Machine-learning estimates, not calculations

ML-predicted r²SCAN+rVV10 predicts that MnAl(001) [P4/mmm] on a MgBr<sub>2</sub>(0001) [P-3m1] substrate (remark: this method failed a lab check: work of separation) has a work of separation of 0.31 J/m².

ML-predicted r²SCAN+rVV10 predicts that Ti<sub>6</sub>O(10-10) [P-31c] on a TiAl(101) [P4/mmm] substrate has a work of separation of 3.52 J/m².

ML-predicted r²SCAN+rVV10 gives Al<sub>3</sub>Sc(111) on Mo-terminated MoB<sub>2</sub>(0001) (rhombohedral MoB<sub>2</sub> structure) (remark: this method has passed no lab check, and failed one on pairs that react) a work of separation of 3.92 J/m².

ML-predicted r²SCAN+rVV10 gives TaNi<sub>3</sub>(010) [Pmmn] on a CaCl<sub>2</sub>(010) [Pnnm] substrate (remark: this method failed a lab check: work of separation) a work of separation of 0.95 J/m².

ML-predicted r²SCAN+rVV10 predicts that MgPd(110) [Pm-3m] on a ScPt(111) [Pm-3m] substrate has a work of separation of 2.53 J/m².

ML-predicted r²SCAN+rVV10 predicts that Si(100) [Fd-3m] on a Ba<sub>4</sub>Sb<sub>2</sub>O(001) [I4/mmm] substrate has a work of separation of 1.14 J/m².

ML-predicted r²SCAN+rVV10 gives Au(111) [Fm-3m] on a PtS(101) [P4<sub>2</sub>/mmc] substrate (remark: this method failed a lab check: work of separation) a work of separation of 1.49 J/m².

ML-predicted r²SCAN+rVV10 predicts that RuAl(111) [Pm-3m] on a ZnSnAs<sub>2</sub>(110) [I-42d] substrate (remark: this method failed a lab check: work of separation) has a work of separation of 3.38 J/m².

ML-predicted r²SCAN+rVV10 predicts that LaSe(100) [Fm-3m] on a Hf(10-10) [P6<sub>3</sub>/mmc] substrate has a work of separation of 1.8 J/m².

ML-predicted r²SCAN+rVV10 predicts that HfGe<sub>2</sub>(010) [Cmcm] on a V<sub>3</sub>Si(100) [Pm-3n] substrate has a work of separation of 3.35 J/m².

ML-predicted r²SCAN+rVV10 gives NbSe<sub>3</sub>(001) [P2<sub>1</sub>/m] on a Mo<sub>5</sub>Si<sub>3</sub>(110) [I4/mcm] substrate a work of separation of 2.31 J/m².

ML-predicted r²SCAN+rVV10 gives HfTe<sub>2</sub>(0001) [P-3m1] on an AgCd<sub>2</sub>GaS<sub>4</sub>(100) [Pmn2<sub>1</sub>] substrate (remark: this method failed a lab check: work of separation) a work of separation of 0.26 J/m².

ML-predicted r²SCAN+rVV10 gives In<sub>2</sub>Ge<sub>2</sub>O<sub>7</sub>(010) [C2/m] on a GaP(111)A [F-43m] substrate a work of separation of 1.54 J/m².

ML-predicted r²SCAN+rVV10 gives NbP(001) [I4<sub>1</sub>md] on an AuSn(10-11) [P6<sub>3</sub>/mmc] substrate a work of separation of 3.09 J/m².

ML-predicted r²SCAN+rVV10 predicts that Fm-3m Th(111) on R-3m KPrS2(10-14) (remark: this method failed a lab check: work of separation) has a work of separation of 0.9 J/m².

ML-predicted r²SCAN+rVV10 gives Bi<sub>3</sub>Se<sub>4</sub>(0001) [R-3m] on an YbHg(111) [Pm-3m] substrate a work of separation of 2.36 J/m².

ML-predicted r²SCAN+rVV10 predicts that AuZn(111) [Pm-3m] on an YOF(01-12) [R-3m] substrate (remark: this method failed a lab check: work of separation) has a work of separation of 0.82 J/m².

ML-predicted r²SCAN+rVV10 predicts that P4/mbm Nb3Si2(100) on I41md NbAs(103) has a work of separation of 2.88 J/m².

ML-predicted r²SCAN+rVV10 predicts that AgAlTe<sub>2</sub>(103) [I-42d] on a WS<sub>2</sub>(0001) [P6<sub>3</sub>/mmc] substrate has a work of separation of 0.22 J/m².

ML-predicted r²SCAN+rVV10 predicts that CuAu(001) [P4/mmm] on a RuO<sub>2</sub>(110) [P4<sub>2</sub>/mnm] substrate has a work of separation of 2.46 J/m².

ML-predicted r²SCAN+rVV10 gives Zr<sub>2</sub>Si(001) [I4/mcm] on a V<sub>3</sub>Si(100) [Pm-3n] substrate a work of separation of 4.29 J/m².

ML-predicted r²SCAN+rVV10 gives R-3m SrSn2As2(0001) on Pbca ZnAs(001) (remark: this method failed a lab check: work of separation) a work of separation of 0.51 J/m².

ML-predicted r²SCAN+rVV10 predicts that I41/amd MoB(001) on Cmce BaB2Se6(001) (remark: this method failed a lab check: work of separation) has a work of separation of 1 J/m².

ML-predicted r²SCAN+rVV10 predicts that F-43m HoNiSb(110) on P21/m PbTi3O7(100) has a work of separation of 1.14 J/m².